- Li<sub>2</sub>Cd<sub>14</sub>Te<sub>7</sub>O<sub>36</sub> in C2, (001) surface plane: ML-r2SCAN meta-GGA ionization energy 6.48 eV
- Al<sub>4</sub>Ge<sub>3</sub>O<sub>12</sub> in C2/c, (11-1) surface plane: ML-r²SCAN+rVV10 ionization energy 7.90 eV
- V5Bi4S3O25 in P1, (11-1) surface: ML-r2SCAN meta-GGA ionization energy 5.48 eV
- ZnB2SnN4 in Cmc21, (100) surface: ML-r2SCAN meta-GGA ionization energy 5.39 eV
- alpha-BaZn<sub>2</sub>P<sub>2</sub>, (001) surface plane: ML-r²SCAN+rVV10 ionization energy 3.66 eV
- CaGa<sub>2</sub>Se<sub>2</sub>O<sub>2</sub> in R-3m, (0001) surface plane: ML-r²SCAN+rVV10 ionization energy 6.22 eV
- Li<sub>3</sub>NbO<sub>3</sub> in Pm, (001) surface plane: ML-r2SCAN meta-GGA ionization energy 1.92 eV
- Ce<sub>2</sub>B<sub>2</sub>S<sub>5</sub> in Cmcm, (010) surface plane: ML-r²SCAN+rVV10 ionization energy 4.80 eV